ML estimates for materials that may not exist (not simulated directly)

Al(111)/AlF3(10−10) stack
functional: ML-r2SCAN+rVV10 with HSE06 band edges
n-type SBH: 1.97 eV

Na2SnF6 (sodium tin fluoride) (space group P42/mnm, No. 136)
functional: ML-r2SCAN
formation energy: -2.94 eV atom⁻¹

Nd2Pu2O7 (neodymium plutonium oxide) (space group C2/m, No. 12)
functional: ML-HSE06
optical dielectric constant: 4.25

AcCuNiP (actinium copper nickel phosphide) (space group I-42m, No. 121)
functional: ML-r2SCAN
formation energy: -0.75 eV atom⁻¹

Mn2Rh6B (space group Cmm2)
functional: ML-r2SCAN
estimated VBM–CBM gap: 0.00 eV

AuAl2(111) contact to ML BiOBr
functional: ML-r2SCAN+rVV10 with HSE06 band edges
remark: this method failed a lab check
n-type SBH: -0.49 eV

F-doped hcp-Co at 800 K
functional: ML-r2SCAN
grain boundary segregation free energy: -1.10 eV

RaGe7P10 (space group P1, No. 1), native phosphorus interstitial
functional: ML-r2SCAN with HSE06 band edges
remark: further charges may be stable
E(0/+) - E_VBM: 1.10 eV

GeNb3O6 (space group P6322, No. 182)
functional: ML-HSE06
estimated VBM–CBM gap: 0.00 eV

TaZn2O6 (space group Pc)
functional: ML-r2SCAN+U
shear modulus: 47.4 GPa

cubic ZnS(110)/Rb2O(110) heterojunction
functional: ML-r2SCAN+rVV10 with HSE06 band edges
ΔEv (film relative to the substrate): -1.11 eV

TaMg3Ti2 intermetallic (space group P-3m1, No. 164), (0001) surface plane
functional: an ML model of the study of adsorption in HSE06+D4 (starting from r2SCAN's structures)
OH adsorption energy (HSE06+D4): -1.71 eV

PdNbPt2 intermetallic (space group Cmmm, No. 65)
functional: ML-r2SCAN
shear modulus: 105 GPa

Be2ZnSn2Se7 (space group P21/c)
functional: ML-r2SCAN+rVV10
effective hole mass: 0.87 m_0

Ti3Sn on amorphous HfO2
functional: ML-r2SCAN
remark: a learned potential made the glass; this method failed a lab check
gate electrode EWF: 3.61 eV

Fe3GaO6 (iron gallium oxide) (space group Ia-3, No. 206)
functional: ML-r2SCAN
average linear thermal expansion coefficient at room temperature: 7.6 ppm/K

CdK5P2I (11-24) surface (space group P63/mmc, No. 194), from the bulk band edges
functional: ML-r2SCAN+rVV10
ionisation energy: 2.43 eV

Na2Zr3SbRuO12 (space group R-3)
functional: ML-r2SCAN
r2SCAN high-frequency relative permittivity: 4.58

a-SiO2/a-HfO2 interface with Yb–Sc oxide interlayer (cation ratio 75:25)
functional: ML-r2SCAN
remark: a learned potential made the glass; this method failed a lab check; the HfO2 is largely crystalline
gate threshold voltage shift: -0.225 V

ordered Ga0.5Al0.5Sb (space group P-4m2, No. 115), chromium at the gallium position
functional: ML-r2SCAN+rVV10 with HSE06 band edges
remark: further charges may be stable
E(−/0) - E_VBM: 0.49 eV

BaHf electrode on amorphous ZrO2, with 7 interfacial O atoms per nm²
functional: ML-r2SCAN
remark: a learned potential made the glass; this method failed a lab check
gate electrode EWF: 3.46 eV

amorphous Al49B39Ti12 oxide
functional: ML-r2SCAN with HSE06's shift
remark: a learned potential made the glass; this method failed a lab check
estimated band gap energy by the Tauc method: 4.31 eV

KH2PO4 (space group P-1, No. 2), one phosphorus and one hydrogen atom with their lattice sites swapped, charge: 0
functional: ML-r2SCAN
energy cost of swapping two nearby atoms: 3.04 eV

amorphous Ga32La11.3O40.3N16.4
functional: an ML model of a learned potential
mass density (ρ): 5.01 g/cm3